Estimates, from a fitted model

For each compound: ML-estimated lattice thermal conductivity [W/(m K)]; ML-estimated Debye temperature θ_D [K]; ML-estimated total thermal conductivity [W/(m K)]; ML-estimated bulk modulus [GPa]
EuCo2Sb2: 3.59, 230, 9.5, 47.0
Rh₃Se₂: 5.1, 310, 11.3, 158
Yb0.94Fe3.76Ba0.24C12.07: 15.7, 490, 10.6, 135
Ag₂CdTe₂: 0.329, 140, 0.376, 44.9
Cu₀.₄₃Ag₀.₅₇InTe₂: 1.89, 170, 1.73, 37.7
YbFe₂Zn₁₉.₅₅Cd₀.₄₅: 1.70, 310, 19.5, 92
tetragonal Si₀.₅Ir₀.₅O₂ [P4₁2₁2, #92]: 28.1, 470, 12.1, 184
Nb9Tl2S11: 4.21, 290, 4.27, 95
PtSnTa: 4.68, 240, 8.8, 166
Ca₀.₁₉₆Ba₀.₇₈₄Fe₄Sb₁₂.₀₈: 1.74, 290, 1.81, 89
Li₀.₄₇Na₀.₅₃PdH: 3.45, 310, 54, 60
Ag₀.₉₄InZn₀.₀₆Se₂: 0.450, 170, 0.83, 45.5
MgNi₃C₀.₆₇₂Ru₀.₂₈₈: 4.96, 350, 9.2, 169
monoclinic GaK₃P₂ [C2/c, #15]: 1.02, 230, 1.66, 22.5
SnInS₃: 1.55, 220, 1.12, 35.1
BiZnSeO: 1.30, 210, 1.20, 68
GaAlMgSe₄: 4.61, 250, 1.73, 41.2
TlSb₂Te: 0.76, 150, 0.77, 34.4
WN0.893C0.047: 14.1, 450, 22.7, 393
SnC: 150, 460, 161, 139
Cs3In3As4: 0.98, 160, 1.11, 23.9
AgEuK₃As₂: 0.83, 180, 1.14, 21.9
Li₂MgP₄Fe₂Si: 4.85, 430, 4.14, 65
Ga₃Re: 3.97, 330, 7.9, 118